amorphous Hf66Er29Zr5 oxide
functional: ML-r²SCAN
remark: a learned potential made the glass
low-frequency dielectric constant: 18.6

a-Zr₁₇.₃Al₁₂Ti₆O₆₄.₇
functional: ML-r²SCAN
remark: a learned potential made the glass
low-frequency dielectric constant: 19.0

a-Nb₂₆.₇Mg₃.₃O₇₀
functional: ML-r²SCAN
remark: a learned potential made the glass
low-frequency dielectric constant: 22.6

a-Zn₁₈.₈Lu₁₄.₄In₁₀.₅O₅₆.₂
functional: ML-r²SCAN
remark: a learned potential made the glass
low-frequency dielectric constant: 14.9

amorphous Cu63Mg20Ti17 oxide
functional: ML-r²SCAN
remark: a learned potential made the glass
low-frequency dielectric constant: 15.5

a-Al₂₉.₄Si₇.₃Ti₁.₅O₆₁.₈
functional: ML-r²SCAN
remark: a learned potential made the glass
low-frequency dielectric constant: 7.9

amorphous P53Hf26La13Al8 oxide
functional: ML-r²SCAN
remark: a learned potential made the glass
low-frequency dielectric constant: 8.7

amorphous Ba66Bi29W5 oxide
functional: ML-r²SCAN
remark: a learned potential made the glass
low-frequency dielectric constant: 15.7

amorphous In58Te42 oxide
functional: ML-r²SCAN
remark: a learned potential made the glass
low-frequency dielectric constant: 16.9

a-Te₂₆.₃Sn₃.₇Si₃.₃O₆₆.₇
functional: ML-r²SCAN
remark: a learned potential made the glass
low-frequency dielectric constant: 18.5

a-Zn₂₃.₅Sn₉.₅Si₈.₂O₅₈.₈
functional: ML-r²SCAN
remark: a learned potential made the glass
low-frequency dielectric constant: 11.5

a-Ti₁₄.₇La₁₀.₈W₇.₂O₆₇.₃
functional: ML-r²SCAN
remark: a learned potential made the glass
low-frequency dielectric constant: 22.1

amorphous gallium-antimony-tellurium-sulfur (19 at.% Ga, 3 at.% Sb, 62 at.% Te and 16 at.% S)
functional: ML-r²SCAN
remark: a learned potential made the glass
low-frequency dielectric constant: 26.3

amorphous antimony-sulfur (45 at.% Sb and 55 at.% S)
functional: ML-r²SCAN
remark: a learned potential made the glass
low-frequency dielectric constant: 19.8

non-crystalline La0.41Si0.34Al0.25O1.67
functional: ML-r²SCAN
remark: a learned potential made the glass
low-frequency dielectric constant: 13.3

amorphous Si83B17 oxynitride with 71% N
functional: ML-r²SCAN
remark: a learned potential made the glass
low-frequency dielectric constant: 6.86

a-Hf₂₀.₁Al₈.₆Sc₇.₂O₆₄
functional: ML-r²SCAN
remark: a learned potential made the glass
low-frequency dielectric constant: 17.1

amorphous Mg39Zn29Ga20Al12 oxide
functional: ML-r²SCAN
remark: a learned potential made the glass
low-frequency dielectric constant: 10.6

non-crystalline HfBZrOxNy (Hf:B:Zr = 76:15:9, O:N = 59:41)
functional: ML-r²SCAN
remark: a learned potential made the glass
low-frequency dielectric constant: 22.1

amorphous Si55B27Ca18 oxide
functional: ML-r²SCAN
remark: a learned potential made the glass
low-frequency dielectric constant: 5.40

amorphous Ba53Cr26Sr21 oxide
functional: ML-r²SCAN
remark: a learned potential made the glass
low-frequency dielectric constant: 13.9

a-Si₂₂.₂P₈.₄Al₁.₆O₆₇.₈
functional: ML-r²SCAN
remark: a learned potential made the glass
low-frequency dielectric constant: 4.06

a-Sc₄₆.₃O₂₂N₃₁.₇
functional: ML-r²SCAN
remark: a learned potential made the glass
low-frequency dielectric constant: 23.8

amorphous Hf59La20Nb17Y4 oxide
functional: ML-r²SCAN
remark: a learned potential made the glass
low-frequency dielectric constant: 21.1

a-Hf₂₀.₈Zr₁₁.₇Al₄O₄₈.₉N₁₄.₆
functional: ML-r²SCAN
remark: a learned potential made the glass
low-frequency dielectric constant: 22.4

a-Ti₂₉K₈.₇O₆₂.₃
functional: ML-r²SCAN
remark: a learned potential made the glass
low-frequency dielectric constant: 22.6

a-Ge₂₁.₆Pb₁₈.₄O₅₇N₃
functional: ML-r²SCAN
remark: a learned potential made the glass
low-frequency dielectric constant: 14.0

amorphous germanium-tellurium-selenium (3 at.% Ge, 51 at.% Te and 46 at.% Se)
functional: ML-r²SCAN
remark: a learned potential made the glass
low-frequency dielectric constant: 24.2

amorphous Si53Ge29Mg18 oxide
functional: ML-r²SCAN
remark: a learned potential made the glass
low-frequency dielectric constant: 5.59

amorphous Zr62Hf31Ba7 oxynitride with 50% N
functional: ML-r²SCAN
remark: a learned potential made the glass
low-frequency dielectric constant: 26.2

a-Si₂₇.₁Hf₄.₃P₁.₇O₆₆.₉
functional: ML-r²SCAN
remark: a learned potential made the glass
low-frequency dielectric constant: 4.73

amorphous gallium-germanium-tellurium (7 at.% Ga, 57 at.% Ge and 36 at.% Te)
functional: ML-r²SCAN
remark: a learned potential made the glass
low-frequency dielectric constant: 24.7